formula & space group & functional & me* [mₑ] \\
\hline
PdNiCsF6 & C2, #5 & ML-r2SCAN+U & 20.3 \\